Estimated by a model fitted to DFT

ML-r²SCAN+rVV10 run on P4mm BaTiO3(110) on I-42d CuAlSe2(110) finished: work of separation = 1.45 J/m²
ML-r²SCAN+rVV10 run on Pm-3m SrTiO3(110) on P-43m Cu3VS4(110) finished: work of separation = 0.87 J/m²
ML-r²SCAN+rVV10 run on cubic ScPt (110)/cubic V₃Ge (110) junction finished: work of separation = 3.83 J/m²
ML-r²SCAN+rVV10 run on body-centered cubic K (100)/stannite-type Ag₂ZnSnS₄ (001) junction (remark: this method failed a lab check: work of separation) finished: work of separation = 0.81 J/m²
ML-r²SCAN+rVV10 run on cubic TiIr₃ (100)/hexagonal Ta₂AlC (0001) junction finished: work of separation = 6.98 J/m²
ML-r²SCAN+rVV10 run on Zr (0001) on top of NbC (110) (remark: this method has passed no lab check, and failed one on pairs that react) finished: work of separation = 5.03 J/m²
ML-r²SCAN+rVV10 run on orthorhombic Ti₃B₄ (001)/NaCl-type LiI (100) junction (remark: this method failed a lab check: work of separation) finished: work of separation = 0.64 J/m²
ML-r²SCAN+rVV10 run on cubic TbNiSb (110)/tetragonal LaCuOSe (100) junction finished: work of separation = 1.28 J/m²
ML-r²SCAN+rVV10 run on hexagonal AlB₂ (0001)/tetragonal AgAlS₂ (103) junction (remark: this method failed a lab check: work of separation) finished: work of separation = 1.05 J/m²
ML-r²SCAN+rVV10 run on orthorhombic Cr₃C₂ (001)/cubic AlAs (100) junction (remark: this method failed a lab check: work of separation) finished: work of separation = 2.71 J/m²
ML-r²SCAN+rVV10 run on cubic PmPo (100)/tetragonal Ni₃P (110) junction finished: work of separation = 1.81 J/m²
ML-r²SCAN+rVV10 run on tetragonal Ta₂Se (001)/tetragonal CuAu (001) junction finished: work of separation = 1.38 J/m²
ML-r²SCAN+rVV10 run on face-centered cubic Pd (110)/tetragonal TaRu (101) junction finished: work of separation = 4.71 J/m²
ML-r²SCAN+rVV10 run on bct In (001)/orthorhombic CaTi₂O₄ (010) junction finished: work of separation = 1.38 J/m²
ML-r²SCAN+rVV10 run on cubic Ta₃Al₂C (100)/tetragonal Zr₃GeO₈ (001) junction (remark: this method failed a lab check: work of separation) finished: work of separation = 2.49 J/m²
ML-r²SCAN+rVV10 run on Cu3Au-type NbIr₃ (111)/hexagonal YB₂ (101̄1) junction finished: work of separation = 3.94 J/m²
ML-r²SCAN+rVV10 run on orthorhombic CaTi₂O₄ (001)/orthorhombic ScSi (001) junction finished: work of separation = 1.46 J/m²
ML-r²SCAN+rVV10 run on Pm-3m NbIr3(100) on Pm-3m MgAu(100) finished: work of separation = 3.74 J/m²
ML-r²SCAN+rVV10 run on hexagonal YGa₂ (112̄0)/γ-Sr₂GeSe₄ (100) junction (remark: this method failed a lab check: work of separation) finished: work of separation = 1 J/m²
ML-r²SCAN+rVV10 run on Pm-3m YbHg(100) on I4/mcm Fe2B(001) finished: work of separation = 3.51 J/m²
ML-r²SCAN+rVV10 run on hexagonal La (0001)/monoclinic Nb₂Se₃ (101̄) junction finished: work of separation = 1.85 J/m²
ML-r²SCAN+rVV10 run on cubic TaIr₃ (100)/tetragonal ZnSnAs₂ (100) junction (remark: this method failed a lab check: work of separation) finished: work of separation = 3.3 J/m²
ML-r²SCAN+rVV10 run on tetragonal Fe₂B (101)/hexagonal TiB₂ (101̄1) junction finished: work of separation = 4.21 J/m²
ML-r²SCAN+rVV10 run on C49 ZrSi₂ (001)/CsCl-type HoMg (100) junction finished: work of separation = 2.8 J/m²
ML-r²SCAN+rVV10 run on Fm-3m YB12(100) on Cmce Bi2TeO6(010) (remark: this method failed a lab check: work of separation) finished: work of separation = 3.66 J/m²
ML-r²SCAN+rVV10 run on SiO₂ (100) (I4̄2d)/cubic LiCl (100) junction finished: work of separation = 0.93 J/m²
ML-r²SCAN+rVV10 run on orthorhombic CuSe₂ (101)/orthorhombic BaCeO₃ (010) junction (remark: this method failed a lab check: work of separation) finished: work of separation = 0.79 J/m²
ML-r²SCAN+rVV10 run on Mo (110) on top of Li₂SiO₃ (100) (remark: this method failed a lab check: a work of adhesion's change between two substrates) finished: work of separation = 0.7 J/m²
ML-r²SCAN+rVV10 run on D8m W₅Si₃ (110)/hexagonal BN (0001) junction (remark: this method failed a lab check: work of separation) finished: work of separation = 0.46 J/m²
ML-r²SCAN+rVV10 run on rhombohedral As (0001)/orthorhombic SrCaGe (101) junction (remark: this method failed a lab check: work of separation) finished: work of separation = 0.96 J/m²
ML-r²SCAN+rVV10 run on NaCl-type TbAs (100)/AlB2-type ThNi₂ (0001) junction finished: work of separation = 2.51 J/m²
ML-r²SCAN+rVV10 run on Pm-3m TiIr3(100) on F-43m GaAs(100) (remark: this method failed a lab check: work of separation) finished: work of separation = 3.78 J/m²